Rough figures, taken from calculations and perturbed at random

crystal & system & method & binding energy (positive if they attract) (La_Hf(-1) + Sr_Hf(-2) → La_Hf–Sr_Hf(-3)) [eV] \\
\hline
baddeleyite-type HfO2 & Sr–La complex (Sr_Hf–La_Hf) & approximate hybrid DFT (HSE06) & -0.08 \\